Machine-learning estimates, not calculations

[ML-estimated r²SCAN+rVV10] Pm-3n V3Si(100) on P63/mmc Ru(10-11): work of separation (WoS) = 5.72 J/m^2
[ML-estimated r²SCAN+rVV10] Pm-3m SmRh(111) on P-3m1 Ge2Sb2Te5(0001) (remark: this method failed a lab check: work of separation): work of separation (WoS) = 2.11 J/m^2
[ML-estimated r²SCAN+rVV10] CoAl(110) deposited on tetragonal zirconia-type ZrO₂(001) (remark: this method failed a lab check: a work of adhesion's change between two substrates): interfacial cleavage energy = 1.35 J/m^2
[ML-estimated r²SCAN+rVV10] C2/m Sr2Ru3O10(10-1) on Fm-3m MgSe(100) (remark: this method failed a lab check: work of separation): work of separation (WoS) = 1.06 J/m^2
[ML-estimated r²SCAN+rVV10] CuZn(110) on Ru-ended RuSi(111) (caesium chloride structure) (remark: this method has passed no lab check, and failed one on pairs that react): interfacial cleavage energy = 3.01 J/m^2
[ML-estimated r²SCAN+rVV10] B1 ThSe(100)/tetragonal Mo₃B₂(110) junction: work of separation (WoS) = 3.03 J/m^2
[ML-estimated r²SCAN+rVV10] cubic ErSb(100)/cubic RuAl(100) junction: work of separation (WoS) = 3.9 J/m^2
[ML-estimated r²SCAN+rVV10] P2/c YTaO4(010) on F-43m VFeSb(110): work of separation (WoS) = 1.02 J/m^2
[ML-estimated r²SCAN+rVV10] orthorhombic Cu₂SnTe₃(121)/cubic PbSe(110) junction (remark: this method failed a lab check: work of separation): work of separation (WoS) = 0.54 J/m^2
[ML-estimated r²SCAN+rVV10] cubic Laves phase NdMg₂(111)/MgCu2-type YPt₂(111) junction: work of separation (WoS) = 3.1 J/m^2
[ML-estimated r²SCAN+rVV10] CaCu5-type ThIr₅(11-21)/rhombohedral Ni₃C(01-12) junction: work of separation (WoS) = 4.6 J/m^2
[ML-estimated r²SCAN+rVV10] rhombohedral ZnTiO₃(0001)/fluorite-type RaF₂(111) junction: work of separation (WoS) = 1.51 J/m^2
[ML-estimated r²SCAN+rVV10] orthorhombic GaO₂H(100)/trigonal SrMg₂N₂(10-11) junction: work of separation (WoS) = 1.31 J/m^2
[ML-estimated r²SCAN+rVV10] H-phase Ti₂AlN(0001)/cubic SrS(100) junction (remark: this method failed a lab check: work of separation): work of separation (WoS) = 1.28 J/m^2
[ML-estimated r²SCAN+rVV10] hexagonal HfB₂(0001)/tetragonal Ni₂B(110) junction: work of separation (WoS) = 5.31 J/m^2
[ML-estimated r²SCAN+rVV10] cubic TbHg(110)/monoclinic Y₂MoO₆(100) junction (remark: this method failed a lab check: work of separation): work of separation (WoS) = 2.16 J/m^2
[ML-estimated r²SCAN+rVV10] cubic La(111)/cubic ZnSe(110) junction (remark: this method failed a lab check: work of separation): work of separation (WoS) = 1.76 J/m^2
[ML-estimated r²SCAN+rVV10] MgCu2-type YPt₂(110)/antifluorite Na₂O(110) junction (remark: this method failed a lab check: work of separation): work of separation (WoS) = 1.96 J/m^2
[ML-estimated r²SCAN+rVV10] hexagonal Co(10-10)/rhombohedral Ba₂NF(10-14) junction (remark: this method failed a lab check: work of separation): work of separation (WoS) = 2.07 J/m^2
[ML-estimated r²SCAN+rVV10] Im-3m Nb(111) on Pm-3m TiIr3(110): work of separation (WoS) = 6.29 J/m^2